Machine-learning estimates for materials that may not exist (not first-principles results)

Calculations on CaCu10In (Pmmm) with ML-r2SCAN yield a plasma frequency of 5.74 eV.
Calculations on the Na(111) (Im-3m)/NdPt2(111) (Fd-3m) interface, fit 4 with ML-r²SCAN+rVV10 (remark: this method failed a lab check) yield a W_sep of 1.44 J/m^2.
Calculations on In4GeSb2Te (I-4) with ML-r²SCAN+rVV10 yield a ΔEf of -0.20 eV/atom.
Calculations on a neutral P vacancy in AgPN (Pnma) (P-rich) with ML-r²SCAN+rVV10 yield a formation energy of 1.74 eV.